According to ML-r²SCAN+rVV10, the (011) surface plane of SrVO3(OH) (P-1) has a surface energy of 0.56 J/m².
According to ML-r2SCAN, the (001) surface plane of CoSi (Pnma) has a surface energy of 2.34 J/m².
At the ML-r2SCAN level, the (10-10) surface plane of Sr2AgAuP2 (P-6m2) shows a surface energy of 0.87 J/m².
According to ML-PBEsol, the (118) surface plane of Y5Hf2Nb3Os10 (I4/mmm) has a surface energy of 2.59 J/m².
At the ML-r2SCAN level, the (10-12) surface of AgScTe2 (P-3m1) shows a surface energy of 0.35 J/m².
According to ML-r2SCAN, the (10-10) surface plane of Ca2LaBiO6 (R3) has a surface energy of 1.04 J/m².
At the ML-r2SCAN level, the (103) surface plane of La4ZrP5 (I4) shows a surface energy of 0.76 J/m².
According to ML-r²SCAN+rVV10, the (011) surface plane of Se5Te (P2/c) has a surface energy of 0.21 J/m².